CaSnFe(TiO4)2(O2) in P-1 was studied in ML-r²SCAN+U, where its Debye characteristic temperature from the first moment of the phonon spectrum equals 715 K. Within ML-r2SCAN, Mg3Be3Al4S12 in P4_2/nmc is found to have a Debye characteristic temperature from the first moment of the phonon spectrum of 575 K. NiTi4(VO4)6 in P-1 was studied in ML-r²SCAN+U, where its Debye characteristic temperature from the first moment of the phonon spectrum equals 776 K. Ca2Mg2Zn in Cmc21 was studied in ML-r2SCAN, where its Debye characteristic temperature from the first moment of the phonon spectrum equals 278 K. LiNi2Nb3O10 in P2_1/m was studied in ML-r²SCAN+U, where its Debye characteristic temperature from the first moment of the phonon spectrum equals 716 K. Within ML-r2SCAN, H3Sc(AlO3)2 in P21/c is found to have a Debye characteristic temperature from the first moment of the phonon spectrum of 1425 K. Within ML-r2SCAN, Ba3Sn4 in P4_2/mnm is found to have a Debye characteristic temperature from the first moment of the phonon spectrum of 156 K. Within ML-r²SCAN+rVV10, ZrCdIn2Hg3Se9 in P1 is found to have a Debye characteristic temperature from the first moment of the phonon spectrum of 234 K. Within ML-r2SCAN, K4Na2Te2H6Pt3 in Fm-3m is found to have a Debye characteristic temperature from the first moment of the phonon spectrum of 806 K. Within ML-r2SCAN, ScTiSbO6 in P4_2nm is found to have a Debye characteristic temperature from the first moment of the phonon spectrum of 753 K. Ni2ScNbO6 in R3 was studied in ML-r2SCAN, where its Debye characteristic temperature from the first moment of the phonon spectrum equals 687 K. Within ML-r²SCAN+rVV10, Mn6Tl2Te2S19 in C2/m is found to have a Debye characteristic temperature from the first moment of the phonon spectrum of 410 K. CuSnSbRh2S5 in P-1 was studied in ML-r2SCAN, where its Debye characteristic temperature from the first moment of the phonon spectrum equals 412 K. Within ML-r²SCAN+U, SrCaSbGaS5 in C2 is found to have a Debye characteristic temperature from the first moment of the phonon spectrum of 355 K. Ba3TiSn9PbO15 in C2 was studied in ML-r2SCAN, where its Debye characteristic temperature from the first moment of the phonon spectrum equals 486 K. Sr6SiSn2S6O6 in P2_1/m was studied in ML-r²SCAN+rVV10, where its Debye characteristic temperature from the first moment of the phonon spectrum equals 492 K. Within ML-r2SCAN, Zr5Sn3B in P6_3/mcm is found to have a Debye characteristic temperature from the first moment of the phonon spectrum of 356 K. Within ML-r2SCAN, Rb2HfF6 in P-3m1 is found to have a Debye characteristic temperature from the first moment of the phonon spectrum of 403 K. Within ML-r²SCAN+U, Zn3Fe2O7 in Cmc21 is found to have a Debye characteristic temperature from the first moment of the phonon spectrum of 629 K. Cu3O in P-31m was studied in ML-r2SCAN, where its Debye characteristic temperature from the first moment of the phonon spectrum equals 423 K. Ag2Cr3SbSe8 in R-3m was studied in ML-r2SCAN, where its Debye characteristic temperature from the first moment of the phonon spectrum equals 299 K. Ca2PbZrO6 in P21/c was studied in ML-r2SCAN, where its Debye characteristic temperature from the first moment of the phonon spectrum equals 585 K. NaCaBO3 in C2/c was studied in ML-r2SCAN, where its Debye characteristic temperature from the first moment of the phonon spectrum equals 864 K. SrYAgTe2Se in Cmcm was studied in ML-r²SCAN+rVV10, where its Debye characteristic temperature from the first moment of the phonon spectrum equals 202 K.